Learned estimates of DFT results (not simulated directly)

formula & space group & theory & result \\
\hline
GaV3O9 & P2_1/m, monoclinic & ML-DFT-HSE06 & estimated band-gap energy 3.56 eV \\
Ru(11-20) contact to PtS2 monolayer & - & ML-r2SCAN+rVV10 & work of adhesion W_adh for rigid separation 4.72 J/m^2 \\
SrGa2SiN4 & I-42m, tetragonal & ML-G0W0 with spin-orbit coupling & estimated band-gap energy 3.63 eV \\
Cu2CdGeTe3Se & Cm, monoclinic & ML-r2SCAN+rVV10 & direction-averaged phonon thermal conductivity of the isotopically pure crystal at 300 K from the Boltzmann transport equation with r2SCAN 4.2 W/(m K) \\